V<sub>9</sub>Ti<sub>2</sub>S<sub>16</sub> in P-1
functional: ML-PBEsol
magnetisation: 0.01 T